Surrogate-model predictions

formula	method	remark	work of separation W_sep [J/m2]
R-3m Y2C(0001) on Pa-3 PtAs2(100)	ML-estimated r2SCAN+rVV10	this method failed a lab check: work of separation	3.08
MgAu(111) grown on TiAl(110)	ML-estimated r2SCAN+rVV10	-	2.44
hexagonal C(0001) grown on KErTe2(10-11)	ML-estimated r2SCAN+rVV10	this method failed a lab check: work of separation	0.23
I41/amd WB(001) on Fm-3m PaAs(100)	ML-estimated r2SCAN+rVV10	-	2.56
TiH2(101) grown on Sn(100)	ML-estimated r2SCAN+rVV10	-	1.29
I4/mcm Ta2Si(101) on P6/mmm AlB2(10-11)	ML-estimated r2SCAN+rVV10	-	3.6
MoGe2(001) grown on WB(001)	ML-estimated r2SCAN+rVV10	-	3.42
Ru7B3(0001) grown on LaSeF(0001)	ML-estimated r2SCAN+rVV10	this method failed a lab check: work of separation	1.34